{"compound": "a-AsSbTeSe (atomic ratio As:Sb:Te:Se = 21:17:15:47)", "method": "ML-r2SCAN+D3", "remark": "a learned potential made the glass", "formation energy [eV/atom]": 0.0}
{"compound": "a-Si–Sr–O–N (32 at.% Si, 7 at.% Sr, 40.9 at.% O and 20.1 at.% N)", "method": "ML-r²SCAN", "remark": "a learned potential made the glass", "formation energy [eV/atom]": -2.3}
{"compound": "amorphous Si75Sc18Ta7 oxynitride with 15% N", "method": "ML-r²SCAN", "remark": "a learned potential made the glass", "formation energy [eV/atom]": -2.7}
{"compound": "a-GeSeS (atomic ratio Ge:Se:S = 29:60:11)", "method": "ML-r2SCAN+D3", "remark": "a learned potential made the glass", "formation energy [eV/atom]": -0.2}
{"compound": "a-GaGeSiSe (atomic ratio Ga:Ge:Si:Se = 15:13:12:60)", "method": "ML-r2SCAN+D3", "remark": "a learned potential made the glass", "formation energy [eV/atom]": -0.4}
{"compound": "amorphous Ti40Si23Sc22Al15 oxide", "method": "ML-r²SCAN", "remark": "a learned potential made the glass", "formation energy [eV/atom]": -3.1}
{"compound": "amorphous Ge81Ta15Al4 oxynitride with 19% N", "method": "ML-r²SCAN", "remark": "a learned potential made the glass", "formation energy [eV/atom]": -1.9}
{"compound": "amorphous Si50Mg46Y4 oxide", "method": "ML-r²SCAN", "remark": "a learned potential made the glass", "formation energy [eV/atom]": -3.0}